A fitted model's guesses for real and hypothetical materials (not simulated directly):

When amorphous SiO2/HfO2 with an oxide layer of 75% Mg and 25% Ta is calculated with ML-r²SCAN (remark: a learned potential made the glass; this method failed a lab check; the HfO2 is largely crystalline), the Vth change is -0.256 V.

When the NbNiTe₅ homobilayer is calculated with ML-r2SCAN+rVV10 (remark: this method failed a lab check), the reversible work of separation per unit interface area is 0.351 J m⁻².

When the Ni₃Ge/6H-SiC(0001̄) interface is calculated with ML-r²SCAN, the γ_int is 1.25 J m⁻².

We ran ML-r2SCAN+rVV10 on Mg₂Zn₁₆P₆Se₉ [F222, orthorhombic] (remark: without LO-TO splitting) and found that its highest Γ-point phonon frequency is 390 1/cm.

When Ga5P3Se3 [Pmm2] is calculated with ML-HSE06 with spin-orbit coupling, the predicted band gap is 1.46 eV.

We ran ML-r2SCAN+rVV10 on a film of Pm3̄m TmMg(100) on Cmce P(010) (remark: this method failed a lab check) and found that its work of separation (WoS) is 2.81 J m⁻².

When Ag₂BiAsS₄ [Imma, orthorhombic] is calculated with ML-r²SCAN, the rigidity modulus is 23.7 GPa.

We ran ML-r2SCAN+rVV10 with HSE06 band edges on monolayer TiS3 on Pb(111) (remark: this method failed a lab check) and found that its ΦBn is 0.19 eV.

When P63/mmc BaNiO3(10-10) on P21 HfZrO4(10-2) [ferroelectric hafnia (210)] is calculated with ML-r2SCAN+rVV10 with HSE06 band edges, the valence band offset of BaNiO₃ with respect to HfZrO₄ is -0.32 eV.

When Vac_Zn⁰ in HfRuPtZn [F4̄3m, cubic] (Zn-rich chemical potentials) is calculated with ML-r²SCAN, the formation energy E_f is 1.82 eV.

When Yb₂Hf₂Sn₃ [P6₃mc, hexagonal] is calculated with ML-PBEsol + spin-orbit coupling, the room-temperature resistivity is 66 μΩ-cm.

When amorphous (B<sub>2</sub>O<sub>3</sub>)<sub>0.58</sub>(P<sub>2</sub>O<sub>5</sub>)<sub>0.28</sub>(Al<sub>2</sub>O<sub>3</sub>)<sub>0.14</sub> is calculated with ML-r2SCAN+rVV10 (remark: a learned potential made the glass), the mass density is 2.16 g cm⁻³.